Properties predicted by machine learning for possibly hypothetical materials (not calculations):

When Cu9Sn6Sb2 in Cmmm is calculated with ML-r2SCAN+rVV10, the shear modulus μ is 36.1 GPa.